These calculated values have been blurred a little, so none is exact

{"compound": "monoclinic HfO2", "space_group": "P21/c", "system": "N on O's site next to N on O's site", "method": "approximate HSE06", "pairing energy for N_O⁻ + N_O²⁺ ⇌ (N_O-N_O)⁺ (isolated defects minus complex) [eV]": 2.22}